Surrogate-model predictions

{"formula": "tantalum arsenide (101) (I41md) on top of PtCoO2 (01-12) (R-3m)", "xc": "ML-r²SCAN+rVV10", "W_sep [J m-2]": 2.7}
{"formula": "zinc sulfide (110) (F-43m) on top of lanthanum disilicate (011) (P21/c)", "xc": "ML-r²SCAN+rVV10", "W_sep [J m-2]": 0.8}
{"formula": "Fm-3m NbN(100) on Pm-3m VRh3(100)", "xc": "ML-r²SCAN+rVV10", "W_sep [J m-2]": 3.6}
{"formula": "NbIr3 (100) (Pm-3m) on top of CoGa3 (001) (P42/mnm)", "xc": "ML-r²SCAN+rVV10", "W_sep [J m-2]": 4.9}
{"formula": "magnesium aluminate (100) (Fd-3m) on top of AlGaAs2 (001) (P-4m2) [zincblende (100)]", "xc": "ML-r²SCAN+rVV10", "W_sep [J m-2]": 1.4}
{"formula": "BaPd (010) (Cmcm) on top of V3B4 (112) (Immm)", "xc": "ML-r²SCAN+rVV10", "W_sep [J m-2]": 1.6}
{"formula": "copper indium telluride (110) (I-42d) on top of argon (100) (Fm-3m)", "xc": "ML-r²SCAN+rVV10", "W_sep [J m-2]": 0.1}
{"formula": "lead(II) oxide (100) (Pbcm) on top of iridium trifluoride (0001) (R-3c)", "xc": "ML-r²SCAN+rVV10", "W_sep [J m-2]": 1.1}
{"formula": "TiW (111) (Fd-3m) [bcc (111)] on top of antimony selenide (100) (Pnma)", "xc": "ML-r²SCAN+rVV10", "remark": "this method failed a lab check: work of separation", "W_sep [J m-2]": 3.1}
{"formula": "tantalum (110) (Im-3m) on top of actinium (100) (Fm-3m)", "xc": "ML-r²SCAN+rVV10", "W_sep [J m-2]": 2.4}
{"formula": "NbRh3 (111) (Pm-3m) on top of Ir3Si (101) (I4/mcm)", "xc": "ML-r²SCAN+rVV10", "W_sep [J m-2]": 5.5}
{"formula": "La4Ti3O12 (0001) (R-3) on top of yttrium scandate (110) (Pnma)", "xc": "ML-r²SCAN+rVV10", "W_sep [J m-2]": 2}
{"formula": "tungsten mononitride (0001) (P-6m2) on top of lanthanum indate (110) (Pnma)", "xc": "ML-r²SCAN+rVV10", "remark": "this method failed a lab check: work of separation", "W_sep [J m-2]": 2.9}
{"formula": "Pnma MoGe2(101) on I4/mmm CaO2(001)", "xc": "ML-r²SCAN+rVV10", "remark": "this method failed a lab check: work of separation", "W_sep [J m-2]": 2.5}
{"formula": "zinc (0001) (P63/mmc) on top of magnesium antimonate (100) (P42/mnm)", "xc": "ML-r²SCAN+rVV10", "remark": "this method failed a lab check: work of separation", "W_sep [J m-2]": 1.3}
{"formula": "scandium monosulfide (100) (Fm-3m) on top of molybdenum digermanide (001) (Pnma)", "xc": "ML-r²SCAN+rVV10", "W_sep [J m-2]": 1.8}